Surrogate-model predictions

Formula & Space group & Case & Method & Result \\
\hline
zinc-blende gallium(III) antimonide & - & magnesium–silicon complex (Mg_Ga–Si_Ga) & ML-DFT-HSE06 & binding energy ((Mg_Ga–Si_Ga) (q = 0) from Mg_Ga (q = -1) + Si_Ga (q = +1), energy cost of separating the pair) 0.26 eV \\
zinc-blende gallium(III) phosphide & F-43m & oxygen–tantalum complex (O_P–Ta_Ga) & ML-estimated DFT-HSE06 & binding energy (Fermi level at the valence band maximum, energy cost of separating the pair) -0.63 eV \\
cubic boron monoarsenide & - & beryllium–phosphorus complex (Be_B–P_B) & surrogate DFT-HSE06 & binding energy (neutral pair from neutral constituents, energy cost of separating the pair) 1.89 eV \\
zinc-blende ZnSe & - & gallium–oxygen complex (Ga_Zn–O_Se) & estimated DFT-HSE06 & binding energy (neutral pair from neutral constituents, energy cost of separating the pair) 0.15 eV \\
InGaZnO4 & P2/m & interstitial Na next to interstitial Na, an ordered alloy & ML-DFT-HSE06 & binding energy (neutral pair from neutral constituents, energy cost of separating the pair) -0.17 eV \\
wurtzite gallium(III) nitride & - & hafnium–manganese complex (Hf_Ga–Mn_Ga) & ML-predicted DFT-HSE06 & binding energy (neutral pair from neutral constituents, energy cost of separating the pair) 2.22 eV \\
cassiterite (stannic oxide) & - & lutetium–lutetium complex (Lu_Sn–Lu_Sn) & surrogate DFT-HSE06 & binding energy ((Lu_Sn–Lu_Sn) (q = +1) from Lu_Sn (q = 0) + Lu_Sn (q = +1), energy cost of separating the pair) 1.24 eV \\
zinc-blende ZnS & F-43m & barium–lanthanum complex (Ba_Zn–La_Zn) & estimated DFT-HSE06 & binding energy (Fermi level at the valence band maximum, energy cost of separating the pair) 0.03 eV \\
carbon (C) & Fd-3m & complex formed by a substitutional beryllium atom and vanadium at an interstitial site & surrogate DFT-HSE06 & binding energy (Fermi level at the conduction band minimum, energy cost of separating the pair) 1.65 eV \\
zincite (zinc(II) oxide) & - & calcium–tin complex (Ca_Zn–Sn_Zn) & surrogate DFT-HSE06 & binding energy ((Ca_Zn–Sn_Zn) (q = +1) from Ca_Zn (q = 0) + Sn_Zn (q = +1), energy cost of separating the pair) 0.03 eV \\
beta-gallia & C2/m & tellurium–oxygen complex (Te_O–O_i) & ML-DFT-HSE06 & binding energy (neutral pair from neutral constituents, energy cost of separating the pair) 0.62 eV \\
hexagonal lanthanum(III) oxide & - & carbon–nitrogen complex (C_i–N_i) & surrogate DFT-HSE06 & binding energy (Fermi level at the conduction band minimum, energy cost of separating the pair) 0.33 eV \\
zinc-blende SiGe & - & boron–phosphorus complex (B_Ge–P_Si), compositionally ordered alloy & surrogate DFT-HSE06 & binding energy ((B_Ge–P_Si) (q = 0) from B_Ge (q = -1) + P_Si (q = +1), energy cost of separating the pair) 0.23 eV \\
baddeleyite-type hafnium dioxide & - & strontium–cobalt complex (Sr_Hf–Co_i) & ML-predicted DFT-HSE06 & binding energy ((Sr_Hf–Co_i) (q = -1) from Sr_Hf (q = -2) + Co_i (q = +1), energy cost of separating the pair) 0.82 eV \\
bixbyite indium sesquioxide & - & molybdenum–sulfur complex (Mo_In–S_O) & surrogate DFT-HSE06 & binding energy (neutral pair from neutral constituents, energy cost of separating the pair) 0.27 eV \\
α-aluminium oxide & - & silicon–tin complex (Si_Al–Sn_Al) & ML-predicted DFT-HSE06 & binding energy ((Si_Al–Sn_Al) (q = -4) from Si_Al (q = -3) + Sn_Al (q = -1), energy cost of separating the pair) 0.44 eV \\
rhombohedral perovskite lanthanum aluminum oxide & - & beryllium–lithium complex (Be_Al–Li_La) & ML-predicted DFT-HSE06 & binding energy ((Be_Al–Li_La) (q = -1) from Be_Al (q = 0) + Li_La (q = -1), energy cost of separating the pair) 0.79 eV \\
diamond cubic Si & Fd-3m & Pd on Si's site next to interstitial Si & estimated DFT-HSE06 & binding energy (Fermi level in the middle of the gap, energy cost of separating the pair) 2.3 eV \\
4H-SiC & P63mc & Ni on Si's site next to interstitial Mn & ML-DFT-HSE06 & binding energy (Fermi level at the conduction band minimum, energy cost of separating the pair) 1.04 eV \\
wurtzite aluminium nitride & - & lanthanum–cobalt complex (La_Al–Co_i) & ML-estimated DFT-HSE06 & binding energy ((La_Al–Co_i) (q = +3) from La_Al (q = +1) + Co_i (q = +2), energy cost of separating the pair) 0.13 eV \\
hafnium zirconate (HfZrO4) & Pc & bromine–yttrium complex (Br_O–Y_Zr), compositionally ordered alloy & ML-DFT-HSE06 & binding energy ((Br_O–Y_Zr) (q = +2) from Br_O (q = +3) + Y_Zr (q = -1), energy cost of separating the pair) 0.69 eV \\
β-trisilicon tetranitride & P63/m & arsenic–carbon complex (As_N–C_N) & ML-predicted DFT-HSE06 & binding energy ((As_N–C_N) (q = +2) from As_N (q = +1) + C_N (q = +1), energy cost of separating the pair) 0.96 eV \\
monoclinic ZrO2 & P21/c & As on Zr's site next to P on O's site & ML-estimated DFT-HSE06 & binding energy ((As_Zr–P_O) (q = 0) from As_Zr (q = +1) + P_O (q = -1), energy cost of separating the pair) 2 eV \\
zinc-blende CdTe & F-43m & Cl on Te's site next to interstitial vanadium (V, which isn't a vacancy) & estimated DFT-HSE06 & binding energy ((Cl_Te–vanadium_i) (q = +2) from Cl_Te (q = +1) + vanadium_i (q = +1), energy cost of separating the pair) 0 eV \\